ML estimates (not first-principles results):

* monoclinic C9H9CrFO7 in Cc: ML-r2SCAN+rVV10 energy spacing of the two uppermost valence bands 0.000 eV